Learned estimates of DFT results for possibly hypothetical materials (not simulated directly):

[ML-r²SCAN+rVV10] Hf(0001) on an InTaO₄(010) (wolframite structure) substrate (remark: this method failed a lab check): work of adhesion (at most twice the metal's surface energy) = 3.33 J/m²
[ML-r²SCAN+rVV10] Mg(0001) on a Mo₂N(101) (anti-anatase structure) substrate (remark: this method failed a lab check): work of adhesion (at most twice the metal's surface energy) = 1.34 J/m²
[ML-r²SCAN+rVV10] Re(0001) on Zr-ended SrZrO3(010) (orthorhombic perovskite structure) (remark: this method failed a lab check): work of adhesion (at most twice the metal's surface energy) = 1.53 J/m²
[ML-r²SCAN+rVV10] Cu₃Au(111) on a HfO₂(111) (baddeleyite structure) substrate (remark: this method failed a lab check): work of adhesion (at most twice the metal's surface energy) = 0.89 J/m²
[ML-r²SCAN+rVV10] Pt₃Sn(111) on a KBr(110) (rock salt structure) substrate (remark: this method failed a lab check): work of adhesion (at most twice the metal's surface energy) = 0.482 J/m²
[ML-r²SCAN+rVV10] Al3Sc(111) on NiSi(011) (MnP structure) (remark: this method failed a lab check): work of adhesion (at most twice the metal's surface energy) = 2.54 J/m²
[ML-r²SCAN+rVV10] Ca(111) on Hf-ended SrHfO3(101) (orthorhombic perovskite structure) (remark: this method failed a lab check): work of adhesion (at most twice the metal's surface energy) = 1.13 J/m²
[ML-r²SCAN+rVV10] TiN(001) on an Al₂O₃(01−12) (corundum structure) substrate (remark: this method failed a lab check): work of adhesion (at most twice the metal's surface energy) = 1.09 J/m²
[ML-r²SCAN+rVV10] Ca(111) on MoB(112) (α-MoB structure) (remark: this method failed a lab check): work of adhesion (at most twice the metal's surface energy) = 1.12 J/m²
[ML-r²SCAN+rVV10] TiAl(101) on Mo-ended SrMoO3(001) (cubic perovskite structure) (remark: this method failed a lab check): work of adhesion (at most twice the metal's surface energy) = 2.74 J/m²
[ML-r²SCAN+rVV10] Au(001) on SrVO3(110) (cubic perovskite structure) (remark: this method failed a lab check): work of adhesion (at most twice the metal's surface energy) = 0.82 J/m²
[ML-r²SCAN+rVV10] Ag(001) on a Mg-terminated KMgF₃(001) (cubic perovskite structure) substrate (remark: this method failed a lab check): work of adhesion (at most twice the metal's surface energy) = 0.456 J/m²
[ML-r²SCAN+rVV10] Bi(0001) on MgWO4(010) (wolframite structure) (remark: this method failed a lab check): work of adhesion (at most twice the metal's surface energy) = 0.307 J/m²
[ML-r²SCAN+rVV10] Sb(0001) on a Sr-terminated SrZrO₃(101) (orthorhombic perovskite structure) substrate (remark: this method failed a lab check): work of adhesion (at most twice the metal's surface energy) = 0.370 J/m²
[ML-r²SCAN+rVV10] Os(0001) on B-ended ReB2(0001) (rhenium diboride structure) (remark: this method failed a lab check): work of adhesion (at most twice the metal's surface energy) = 3.83 J/m²
[ML-r²SCAN+rVV10] Ga(010) on Ti2N(110) (anti-rutile structure) (remark: this method failed a lab check): work of adhesion (at most twice the metal's surface energy) = 2.52 J/m²